Estimated by a model fitted to DFT

orthorhombic Nb2B3(010)/orthorhombic YGe(010) stack | ML-predicted r²SCAN+rVV10 | work of separation: 3.03 J/m²
pyrite-type PtAs2(100)/cubic CsCl(110) stack | ML-predicted r²SCAN+rVV10 | work of separation: 0.28 J/m²
P42/mnm RuO2(100) on P63/mmc GaS(0001) | ML-predicted r²SCAN+rVV10 (remark: this method failed a lab check: work of separation) | work of separation: 0.32 J/m²
tetragonal CuAl2(110)/tetragonal Co2B(110) stack | ML-predicted r²SCAN+rVV10 | work of separation: 4.16 J/m²
monoclinic ZrTe3(10-1)/cubic TiIr3(110) stack | ML-predicted r²SCAN+rVV10 | work of separation: 3.01 J/m²
hexagonal Tb(10-10)/hexagonal YB2(10-11) stack | ML-predicted r²SCAN+rVV10 | work of separation: 2.53 J/m²
P63/mmc Ti(0001) on R-3m RbLuS2(0001) | ML-predicted r²SCAN+rVV10 (remark: this method failed a lab check: work of separation) | work of separation: 0.33 J/m²
orthorhombic BaMgF4(010)/tetragonal Ba2CaWO6(101) stack | ML-predicted r²SCAN+rVV10 | work of separation: 0.97 J/m²
B-terminated aluminium diboride-type AlB2(0001)–Cr(110) interface | ML-predicted r²SCAN+rVV10 (remark: this method has passed no lab check, and failed one on pairs that react) | work of separation: 4.79 J/m²
I41md NbAs(001) on I4/mcm Nb5Si3(100) | ML-predicted r²SCAN+rVV10 | work of separation: 4.21 J/m²
Pnnm OsP2(101) on P-4m2 InGaAs2(100) [zincblende (110)] | ML-predicted r²SCAN+rVV10 | work of separation: 1.49 J/m²
I-42d CuBS2(103) on Fm-3m ZrO2(110) | ML-predicted r²SCAN+rVV10 | work of separation: 0.74 J/m²
Fd-3m PrPt2(111) on Fm-3m TiN(100) | ML-predicted r²SCAN+rVV10 | work of separation: 1.85 J/m²
cubic YSb(100)/hexagonal VB2(10-12) stack | ML-predicted r²SCAN+rVV10 | work of separation: 2.53 J/m²
orthorhombic ScGe(111)/orthorhombic LaCrO3(100) stack | ML-predicted r²SCAN+rVV10 (remark: this method failed a lab check: work of separation) | work of separation: 2.13 J/m²
Pm-3m VIr3(111) on Pnma Cr3C(010) | ML-predicted r²SCAN+rVV10 | work of separation: 6.36 J/m²
cubic ScSe(100)/tetragonal MoO2(100) stack | ML-predicted r²SCAN+rVV10 | work of separation: 1.98 J/m²
orthorhombic Ni3B(001)/tetragonal Ta2Si(101) stack | ML-predicted r²SCAN+rVV10 | work of separation: 4.93 J/m²
hexagonal Pm(0001)/rhombohedral AgScO2(0001) stack | ML-predicted r²SCAN+rVV10 (remark: this method failed a lab check: work of separation) | work of separation: 3.17 J/m²
stannite Cu2CdSnTe4(001)/rhombohedral LiCoO2(10-14) stack | ML-predicted r²SCAN+rVV10 | work of separation: 0.46 J/m²
tetragonal Ti5Se4(110)/fcc Co(100) stack | ML-predicted r²SCAN+rVV10 | work of separation: 2 J/m²
fcc Pb(100)/hexagonal CdS(11-20) stack | ML-predicted r²SCAN+rVV10 (remark: this method failed a lab check: work of separation) | work of separation: 0.47 J/m²
cubic TiRu(110)/orthorhombic CaCl2(110) stack | ML-predicted r²SCAN+rVV10 (remark: this method failed a lab check: work of separation) | work of separation: 0.7 J/m²
Pm-3m MgPd(100) on Pnnm CaCl2(100) | ML-predicted r²SCAN+rVV10 (remark: this method failed a lab check: work of separation) | work of separation: 0.52 J/m²